# ML estimates for materials that may not exist (not simulated directly)

With ML-DD-RSH-CAM, we obtain for Sr vacancy in Li4Sr4Sb3As (space group P63/mmc) (remark: further charges may be stable) an acceptor ionization energy (-1/0) of 0.01 eV.